Al0.9375Ga0.0625As0.875P0.125/GaAs0.625P0.375 on Al0.375Ga0.625P(001)
functional: ML-HSE06 with spin–orbit coupling
remark: this method failed a lab check
hole barrier from the first layer into the second: -0.41 eV

interface of GaAs with MgSe0.1875S0.8125 on a (110) Si substrate
functional: ML-HSE06 with spin–orbit coupling
remark: this method failed a lab check
hole barrier from the first layer into the second: 2.40 eV

interface of In0.0625Al0.3125Ga0.625Sb with Ga0.25Al0.75Sb on a (001) AlSb substrate
functional: ML-HSE06 with spin–orbit coupling
remark: this method failed a lab check
hole barrier from the first layer into the second: 0.22 eV

interface of Hg0.6875Zn0.3125Se0.75Te0.25 with Ga0.5In0.5Sb on a (001) InP substrate
functional: ML-HSE06 with spin–orbit coupling
remark: this method failed a lab check
hole barrier from the first layer into the second: -0.93 eV

interface of Zn0.75Cd0.1875Mg0.0625S0.125Se0.875 with Ga0.5In0.5P on a (001) GaAs substrate
functional: ML-HSE06 with spin–orbit coupling
remark: this method failed a lab check
hole barrier from the first layer into the second: -0.44 eV

interface of Al0.625Ga0.375As0.6875P0.3125 with ZnSe0.875S0.125 on a (001) InP substrate
functional: ML-HSE06 with spin–orbit coupling
remark: this method failed a lab check
hole barrier from the first layer into the second: 0.54 eV

interface of AlSb0.8125As0.1875 with AlAs on a (001) InAs substrate
functional: ML-HSE06 with spin–orbit coupling
remark: this method failed a lab check
hole barrier from the first layer into the second: 0.35 eV

interface of Ga0.375In0.625Sb with Ga0.0625In0.9375As on a (001) Al0.5Ga0.5Sb substrate
functional: ML-HSE06 with spin–orbit coupling
remark: this method failed a lab check
hole barrier from the first layer into the second: 0.72 eV